Estimated by a model fitted to DFT

Formula & Functional & W_sep [J m⁻²] \\
\hline
Fm-3m SrO(100) on Fm-3m GeTe(100) & estimated r2SCAN+rVV10 & 0.6 \\